crystal & symmetry & case & theory & remark & result \\
\hline
orthorhombic Ag$_{2}$MgS$_{2}$Se$_{2}$Si & Fmm2 & Sr incorporated on the Ag sublattice (Sr$_{\mathrm{Ag}}$), defect formation energy minimized over growth conditions & ML-r²SCAN with HSE06 band edges & further charges may be stable & formation energy with the Fermi level at midgap 1.6 eV \\
orthorhombic MgS$_{2}$Zn & Pmn2$_{1}$ & As incorporated on the S sublattice (As$_{\mathrm{S}}$) & an ML model of the study of a defect (r²SCAN+rVV10, against HSE06's band edges) & further charges may be stable & defect formation energy (DFE) with E$_{F}$ at the center of the band gap, under defect-favoring growth conditions 1.2 eV \\
triclinic In$_{2}$Se$_{3}$TeZn & P1 & H interstitial defect (H$_{\mathrm{i}}$), defect formation energy minimized over growth conditions & ML-r²SCAN+rVV10 with HSE06 band edges & further charges may be stable & formation energy with the Fermi level at midgap 1.3 eV \\
monoclinic yttrium diselenide & P2$_{1}$/c & N incorporated on the Se sublattice (N$_{\mathrm{Se}}$), defect formation energy minimized over growth conditions & ML-r²SCAN+rVV10 with HSE06 band edges & further charges may be stable & formation energy with the Fermi level at midgap 2.9 eV \\
monoclinic CdCu$_{2}$Se$_{3}$SiTe & Cm & H interstitial defect (H$_{\mathrm{i}}$), defect formation energy minimized over growth conditions & ML-r²SCAN with HSE06 band edges & further charges may be stable & formation energy with the Fermi level at midgap 1.7 eV \\
tetragonal B$_{3}$Na & P4/mbm & Si incorporated on the B sublattice (Si$_{\mathrm{B}}$) & an ML model of the study of a defect (r²SCAN, against HSE06's band edges) & further charges may be stable & defect formation energy (DFE) with E$_{F}$ at the center of the band gap, under defect-favoring growth conditions 2.2 eV \\
orthorhombic magnesium silicon nitride & Pna2$_{1}$ & Si antisite on the Mg site (Si$_{\mathrm{Mg}}$), defect formation energy minimized over growth conditions & ML-r²SCAN with HSE06 band edges & further charges may be stable & formation energy with the Fermi level at midgap 1.9 eV \\
tetragonal Al$_{3}$As$_{5}$In$_{2}$ & I$\bar{4}$m2 & Al antisite on the As site (Al$_{\mathrm{As}}$), defect formation energy minimized over growth conditions & ML-r²SCAN+rVV10 with HSE06 band edges & further charges may be stable & formation energy with the Fermi level at midgap 2.7 eV \\